Machine-learning estimates for known or invented materials (not calculations)

[ML-HSE06] LiCoF4 (space group P21/c): refractive index = 1.596
[ML-r²SCAN] TmZrGe (space group P4/mbm): C11 = 143 GPa
[ML-r²SCAN+rVV10] orthorhombic V3B4(001) covered by hexagonal Mg(0001): shortest film–substrate distance = 2.61 Å
[ML-r²SCAN] PdAl4 (space group C2/m): solar absorptance αs (opaque) = 29.4 %